Properties predicted by machine learning:

HgIn(10-14) deposited on SrGa<sub>4</sub>O<sub>7</sub>(110) was studied in ML-r2SCAN+rVV10 with HSE06 band edges (remark: this method failed a lab check), where its Schottky barrier Φ<sub>n</sub> equals 0.83 eV. Within ML-r2SCAN+rVV10 with HSE06 band edges, Ag<sub>3</sub>Sn(100) deposited on ZnGeO<sub>3</sub>(0001) (remark: this method failed a lab check) is found to have a Schottky barrier Φ<sub>n</sub> of 1.27 eV. Within ML-r2SCAN+rVV10 with HSE06 band edges, NiGe(001) deposited on GdGaO<sub>3</sub>(100) (remark: this method failed a lab check; 4f levels left out) is found to have a Schottky barrier Φ<sub>n</sub> of 1.99 eV. Within ML-r2SCAN+rVV10 with HSE06 band edges, RuAl(110) deposited on WSe<sub>2</sub>(0001) (remark: this method failed a lab check) is found to have a Schottky barrier Φ<sub>n</sub> of 0.63 eV. Within ML-r2SCAN+rVV10 with HSE06 band edges, Ni<sub>3</sub>S<sub>2</sub>(21-31) deposited on RbTmO<sub>2</sub>(10-11) (remark: this method failed a lab check; 4f levels left out) is found to have a Schottky barrier Φ<sub>n</sub> of 2.65 eV. Ti<sub>2</sub>GaN(0001) deposited on AlInN<sub>2</sub>(010) [wurtzite (10-10)] was studied in ML-r2SCAN+rVV10 with HSE06 band edges (remark: this method failed a lab check), where its Schottky barrier Φ<sub>n</sub> equals 0.41 eV. Fm-3m YB12(111) on F-43m YPtSb(110) was studied in ML-r2SCAN+rVV10 with HSE06 band edges (remark: this method failed a lab check), where its Schottky barrier Φ<sub>n</sub> equals 0.72 eV. TiSi(001) deposited on MgAs<sub>4</sub>(101) was studied in ML-r2SCAN+rVV10 with HSE06 band edges (remark: this method failed a lab check), where its Schottky barrier Φ<sub>n</sub> equals 0.65 eV. Within ML-r2SCAN+rVV10 with HSE06 band edges, Hf<sub>2</sub>Te(100) deposited on CdTe(100) (remark: this method failed a lab check) is found to have a Schottky barrier Φ<sub>n</sub> of 0.30 eV. HfGe<sub>2</sub>(001) deposited on LiNbO<sub>2</sub>(0001) was studied in ML-r2SCAN+rVV10 with HSE06 band edges (remark: this method failed a lab check), where its Schottky barrier Φ<sub>n</sub> equals 2.25 eV. Within ML-r2SCAN+rVV10 with HSE06 band edges, Pm-3m NiAl(111) on Fd-3m Ge(111), fit 3 (remark: this method failed a lab check) is found to have a Schottky barrier Φ<sub>n</sub> of 0.54 eV. Within ML-r2SCAN+rVV10 with HSE06 band edges, Fm-3m VH2(110) on P-1 In4Sn3O12(01-1) (remark: this method failed a lab check) is found to have a Schottky barrier Φ<sub>n</sub> of -0.54 eV. Within ML-r2SCAN+rVV10 with HSE06 band edges, CuAl<sub>2</sub>(110) deposited on CaO(100) (remark: this method failed a lab check) is found to have a Schottky barrier Φ<sub>n</sub> of 1.49 eV. R-3m MoB2(10-14) on R3m InGaZnO4(11-20) was studied in ML-r2SCAN+rVV10 with HSE06 band edges (remark: this method failed a lab check), where its Schottky barrier Φ<sub>n</sub> equals -0.02 eV. Within ML-r2SCAN+rVV10 with HSE06 band edges, P-3m1 Ta2C(01-11) on Pa-3 RuSe2(100) (remark: this method failed a lab check) is found to have a Schottky barrier Φ<sub>n</sub> of -0.17 eV. SrHg(111) deposited on CaO(100) was studied in ML-r2SCAN+rVV10 with HSE06 band edges (remark: this method failed a lab check), where its Schottky barrier Φ<sub>n</sub> equals 1.92 eV.